Throughout this document, values are a machine-learned model's estimates of what the named functional would produce, not calculations or measurements. Some random noise has been added.

This section concerns Au substituting for Si and Ag at an interstitial site side by side in SiGe, ordered as zinc blende (the real alloy is random), whose pair dissociation energy (energy needed to split the neutral pair into isolated neutral defects) in estimated HSE06 is 1.3 eV.
In the case of SiGe, ordered as zinc blende (the real alloy is random) with the Au_i defect sitting right next to Bi on the Ge sublattice (remark: all defects neutral), the pairwise binding energy from estimated HSE06 is 1.0 eV.
Estimated HSE06 puts the interstitial binding energy (relative to the existing neutral cluster and a distant neutral interstitial, positive if bound) for the complex formed when the Na interstitial joins a vacancy with four Se on neighbouring lattice sites in Si at 1.5 eV.
For reference, the estimated HSE06 pairing energy (isolated neutral defects minus neutral pair, positive if bound) for Si (Fd-3m) containing one Mn atom in place of a host Si atom and one Mo atom in place of a host Si atom as nearest neighbours is 1.8 eV.
The entry for N occupying one Ge site with one F atom in place of a host Si atom as its nearest neighbour in SiGe records the estimated HSE06 defect-pair binding energy (all species neutral, positive for attraction) as 2.6 eV.
The estimated HSE06 functional places the binding energy (separated minus paired, all defects neutral) for a single Ag interstitial as a nearest neighbour of the O-on-Si substitution in Si at 2.1 eV.
